Machine-learning estimates for materials that may not exist (not first-principles results).

## amorphous As21Si9Sb29Te41
ML-r2SCAN+rVV10 results
remark: a learned potential made the glass
density: 5.42 g/cm³

## amorphous In$_{2}$O$_{3}$–ZnO–WO$_{3}$ (58.7 mol% In$_{2}$O$_{3}$, 20.6 mol% ZnO, 20.6 mol% WO$_{3}$)
ML-r2SCAN+rVV10 results
remark: a learned potential made the glass
density: 6.88 g/cm³

## amorphous Hf52S44Mo4
ML-r2SCAN+rVV10 results
remark: a learned potential made the glass
density: 10.38 g/cm³

## amorphous Te$_{83}$Ag$_{10}$Sb$_{7}$
ML-r2SCAN+rVV10 results
remark: a learned potential made the glass
density: 6.19 g/cm³

## amorphous Si$_{75}$Sb$_{14}$Ge$_{7}$As$_{4}$
ML-r2SCAN+rVV10 results
remark: a learned potential made the glass
density: 3.95 g/cm³

## amorphous Ga$_{2}$O$_{3}$–SiO$_{2}$ (42.9 mol% Ga$_{2}$O$_{3}$, 57.1 mol% SiO$_{2}$)
ML-r2SCAN+rVV10 results
remark: a learned potential made the glass
density: 3.74 g/cm³

## amorphous Ta$_{2}$O$_{5}$–Lu$_{2}$O$_{3}$ (62 mol% Ta$_{2}$O$_{5}$, 38 mol% Lu$_{2}$O$_{3}$)
ML-r2SCAN+rVV10 results
remark: a learned potential made the glass
density: 8.38 g/cm³

## amorphous Al$_{2}$O$_{3}$–CaO–SnO$_{2}$–In$_{2}$O$_{3}$ (24.5 mol% Al$_{2}$O$_{3}$, 40.8 mol% CaO, 23.1 mol% SnO$_{2}$, 11.6 mol% In$_{2}$O$_{3}$)
ML-r2SCAN+rVV10 results
remark: a learned potential made the glass
density: 4.41 g/cm³

## amorphous S$_{60}$Sb$_{18}$Si$_{16}$Ga$_{6}$
ML-r2SCAN+rVV10 results
remark: a learned potential made the glass
density: 3.03 g/cm³

## amorphous TeO$_{2}$-HfO$_{2}$ (molar ratio 58:42)
ML-r2SCAN+rVV10 results
remark: a learned potential made the glass
density: 6.65 g/cm³

## amorphous HfO$_{2}$–Ga$_{2}$O$_{3}$–P$_{2}$O$_{5}$ (72.6 mol% HfO$_{2}$, 16.6 mol% Ga$_{2}$O$_{3}$, 10.8 mol% P$_{2}$O$_{5}$)
ML-r2SCAN+rVV10 results
remark: a learned potential made the glass
density: 7.00 g/cm³

## amorphous In$_{2}$O$_{3}$-ZnO (40 mol% ZnO, balance In$_{2}$O$_{3}$)
ML-r2SCAN+rVV10 results
remark: a learned potential made the glass
density: 6.66 g/cm³

## amorphous HfO$_{2}$–Sc$_{2}$O$_{3}$–WO$_{3}$–TiO$_{2}$ (75.5 mol% HfO$_{2}$, 6.4 mol% Sc$_{2}$O$_{3}$, 13.8 mol% WO$_{3}$, 4.3 mol% TiO$_{2}$)
ML-r2SCAN+rVV10 results
remark: a learned potential made the glass
density: 8.14 g/cm³

## amorphous Si78Zr22 oxynitride with 58% N
ML-r2SCAN+rVV10 results
remark: a learned potential made the glass
density: 3.46 g/cm³

## amorphous Si$_{0.87}$Zr$_{0.13}$O$_{0.82}$N$_{0.79}$
ML-r2SCAN+rVV10 results
remark: a learned potential made the glass
density: 3.11 g/cm³

## amorphous SiO$_{2}$-Ga$_{2}$O$_{3}$-ZrO$_{2}$ (molar ratio 90.2:3.6:6.2)
ML-r2SCAN+rVV10 results
remark: a learned potential made the glass
density: 2.47 g/cm³

## amorphous Nb$_{2}$O$_{5}$–SiO$_{2}$–HfO$_{2}$ (29.9 mol% Nb$_{2}$O$_{5}$, 46.8 mol% SiO$_{2}$, 23.4 mol% HfO$_{2}$)
ML-r2SCAN+rVV10 results
remark: a learned potential made the glass
density: 4.21 g/cm³

## amorphous Al$_{0.79}$Ca$_{0.21}$O$_{0.68}$N$_{0.47}$
ML-r2SCAN+rVV10 results
remark: a learned potential made the glass
density: 3.00 g/cm³

## amorphous ZnO–Ga$_{2}$O$_{3}$–WO$_{3}$ (82 mol% ZnO, 12.4 mol% Ga$_{2}$O$_{3}$, 5.6 mol% WO$_{3}$)
ML-r2SCAN+rVV10 results
remark: a learned potential made the glass
density: 5.62 g/cm³

## amorphous As$_{41}$Te$_{33}$Ge$_{18}$Sb$_{8}$
ML-r2SCAN+rVV10 results
remark: a learned potential made the glass
density: 5.30 g/cm³

## amorphous SnO$_{2}$–In$_{2}$O$_{3}$–SiO$_{2}$ (68.5 mol% SnO$_{2}$, 12.4 mol% In$_{2}$O$_{3}$, 19.1 mol% SiO$_{2}$)
ML-r2SCAN+rVV10 results
remark: a learned potential made the glass
density: 5.95 g/cm³

## amorphous SiO$_{2}$–Al$_{2}$O$_{3}$–B$_{2}$O$_{3}$ (74.2 mol% SiO$_{2}$, 16.4 mol% Al$_{2}$O$_{3}$, 9.4 mol% B$_{2}$O$_{3}$)
ML-r2SCAN+rVV10 results
remark: a learned potential made the glass
density: 2.28 g/cm³

## amorphous Se$_{59}$Ge$_{17}$Te$_{13}$Si$_{11}$
ML-r2SCAN+rVV10 results
remark: a learned potential made the glass
density: 4.08 g/cm³

## non-crystalline TiSiOxNy (Ti:Si = 85:15, O:N = 66:34)
ML-r2SCAN+rVV10 results
remark: a learned potential made the glass
density: 3.89 g/cm³